Machine-learning estimates, not calculations

According to surrogate r2SCAN+rVV10, YGe3(010) on AuZn(111) has a work of interfacial separation of 2.8 J m⁻².
According to surrogate r2SCAN+rVV10, Nb6C5(11-1) on Ta4AlC3(0001) has a work of interfacial separation of 4 J m⁻².
At the surrogate r2SCAN+rVV10 level, Ta(111) on Pd(100) shows a work of interfacial separation of 5.3 J m⁻².
At the surrogate r2SCAN+rVV10 level, Cd(0001)/rock salt-structured LiCl(110) (remark: this method failed a lab check: a work of adhesion's change between two substrates) shows a work of separation (WoS) of 0.3 J m⁻².